ML estimates for materials that may not exist (not simulated directly)

Formula, Symmetry, Method, Result
titanium oxide Ti8O13, R-3, ML-r²SCANh, high-frequency dielectric constant 8.6
cesium yttrium copper telluride CsY3Cu2Te6, Pcca, ML-r2SCAN meta-GGA, high-frequency dielectric constant 8.1
ordered Cs2Te1.5S1.5, P21/m, ML-r2SCAN meta-GGA, clamped-ion permittivity ε∞ computed with the r2SCAN functional 5.11
TlP4N7, Pmn21, ML-HSE06 hybrid DFT, high-frequency dielectric constant 4.44